Within ML-r²SCAN, Mg₄Al₈SiGe₃N₁₆ (space group I-42m, #121) is found to have a mdh* of 4.3 m_e. Within ML-r²SCAN, La₂MgCdSn₂P₁₄ (space group I2₁2₁2₁, #24) is found to have a mdh* of 1.71 m_e.